Estimates for ideal, clean interfaces

cubic BaSnO<sub>3</sub>(110) covered by rhombohedral ZrCl<sub>2</sub>(0001) | ML-predicted r2SCAN+rVV10 | work of separation 0.4 J/m2
body-centered tetragonal In(110) covered by cubic MgAu(110) | ML-predicted r2SCAN+rVV10 | work of separation 1.3 J/m2
C15 YPt<sub>2</sub>(111) covered by orthorhombic Pd<sub>3</sub>Te<sub>2</sub>(010) | ML-predicted r2SCAN+rVV10 | work of separation 3 J/m2
cubic ScAl<sub>3</sub>(100) covered by cubic AuZn(100) | ML-predicted r2SCAN+rVV10 | work of separation 2.8 J/m2
cubic FeNi₃(110) on cubic Rb₂PtCl₆(110) | ML-predicted r2SCAN+rVV10 (remark: this method failed a lab check: work of separation) | work of separation 0.9 J/m2
cubic CdTe(110) covered by orthorhombic Ag<sub>2</sub>BaSnS<sub>4</sub>(001) | ML-predicted r2SCAN+rVV10 | work of separation 0.3 J/m2
hexagonal Sr(0001) covered by orthorhombic PtGe(011) | ML-predicted r2SCAN+rVV10 | work of separation 2.2 J/m2
N-terminated Ta<sub>2</sub>N(−12−11) covered by Pd(001) | ML-predicted r2SCAN+rVV10 (remark: this method has passed no lab check, and failed one on pairs that react) | work of separation 4 J/m2